| formula | theory | remark | electron barrier [eV] |
|---|---|---|---|
| YPt2(100)/La2O2Te(103) stack, coincidence cell 4 | ML-r2SCAN+rVV10 with HSE06 band edges | this method failed a lab check | 1.27 |
| NbRu(101)/Sn2Bi2Te5(0001) (P-3m1) stack | ML-r2SCAN+rVV10 with HSE06 band edges | this method failed a lab check | -0.29 |
| LaZn(111)/hexagonal MoTe2(0001) stack | ML-r2SCAN+rVV10 with HSE06 band edges | this method failed a lab check | 0.31 |
| P63/mmc MnAs(10-10) on P63mc ZnS(0001)A [4H polytype] | ML-r2SCAN+rVV10 with HSE06 band edges | this method failed a lab check | 1.63 |
| Pt(110)/La2Hf2O7(110) stack | ML-r2SCAN+rVV10 with HSE06 band edges | this method failed a lab check | 2.88 |
| ScAs(100)/LiNbO3(11-20) stack | ML-r2SCAN+rVV10 with HSE06 band edges | this method failed a lab check | 0.66 |
| HoAs(100)/cubic YF3(100) stack | ML-r2SCAN+rVV10 with HSE06 band edges | this method failed a lab check; 4f levels left out | 2.47 |
| TmTl(100)/Rb2HgO2(110) stack | ML-r2SCAN+rVV10 with HSE06 band edges | this method failed a lab check; 4f levels left out | 0.55 |
| ZrN(100)/IrF3(01-12) stack, coincidence cell 2 | ML-r2SCAN+rVV10 with HSE06 band edges | this method failed a lab check | 2.26 |
| Mo3B2(100)/SrTiO3(110) stack | ML-r2SCAN+rVV10 with HSE06 band edges | this method failed a lab check | 0.17 |
| P-6m2 MoC(10-10) on Fm-3m NaI(100) | ML-r2SCAN+rVV10 with HSE06 band edges | this method failed a lab check | 3.18 |
| Sb(0001)/Th(100) stack | ML-r2SCAN+rVV10 with HSE06 band edges | this method failed a lab check | 0.86 |
| Cr2AlC(0001)/MgTa2O6(101) stack, coincidence cell 2 | ML-r2SCAN+rVV10 with HSE06 band edges | this method failed a lab check | 0.69 |
| CoS2(100)/AlTaO4(010) stack | ML-r2SCAN+rVV10 with HSE06 band edges | this method failed a lab check | 2.42 |
| V2C(010)/ZnSe(110) stack | ML-r2SCAN+rVV10 with HSE06 band edges | this method failed a lab check | 0.61 |
| Au(100)/SrBi2Ta2O9(100) stack | ML-r2SCAN+rVV10 with HSE06 band edges | this method failed a lab check | 0.69 |
| Os(0001)/rhombohedral InSe(0001) stack | ML-r2SCAN+rVV10 with HSE06 band edges | this method failed a lab check | 0.10 |
| YPd3(110)/LiTaO3(11-20) stack | ML-r2SCAN+rVV10 with HSE06 band edges | this method failed a lab check | 1.01 |
| TaTe2(20-1)/SiC2N4(111) stack | ML-r2SCAN+rVV10 with HSE06 band edges | this method failed a lab check | 3.60 |
| AuSn(0001)/RbLaO2(10-14) stack, coincidence cell 2 | ML-r2SCAN+rVV10 with HSE06 band edges | this method failed a lab check | 2.29 |
| CoSi2(110)/Ba2SnO4(001) stack, coincidence cell 2 | ML-r2SCAN+rVV10 with HSE06 band edges | this method failed a lab check | 1.67 |
| Fm-3m Co(100) on Pmn21 AgCu2PS4(110) | ML-r2SCAN+rVV10 with HSE06 band edges | this method failed a lab check | 1.59 |
| Mo2C(010)/CaMg2Bi2(0001) stack | ML-r2SCAN+rVV10 with HSE06 band edges | this method failed a lab check | 0.48 |
| P63/mmc Ta2AlC(0001) on R-3 BaSnF6(11-20) | ML-r2SCAN+rVV10 with HSE06 band edges | this method failed a lab check | 0.75 |
| Fm-3m Pt(100) on Fm-3m LaP(100) | ML-r2SCAN+rVV10 with HSE06 band edges | this method failed a lab check | -0.30 |
| Pb(100)/BaGeO3(001) stack, coincidence cell 2 | ML-r2SCAN+rVV10 with HSE06 band edges | this method failed a lab check | 1.43 |
| NdCd(111)/WS2(0001) stack | ML-r2SCAN+rVV10 with HSE06 band edges | this method failed a lab check; 4f levels left out | 0.45 |
| Rh2P(110)/ZnPdF6(01-12) stack | ML-r2SCAN+rVV10 with HSE06 band edges | this method failed a lab check | 0.70 |
| R-3m Sb(0001) on I-42d ZnSnSb2(110) | ML-r2SCAN+rVV10 with HSE06 band edges | this method failed a lab check | 0.23 |
| MgB2(10-10)/K2O(111) stack | ML-r2SCAN+rVV10 with HSE06 band edges | this method failed a lab check | 2.53 |
| ZrH2(101)/CdSiAs2(110) stack | ML-r2SCAN+rVV10 with HSE06 band edges | this method failed a lab check | 0.56 |
| Rh(111)/Al2Ge2O7(11-1) stack | ML-r2SCAN+rVV10 with HSE06 band edges | this method failed a lab check | 1.71 |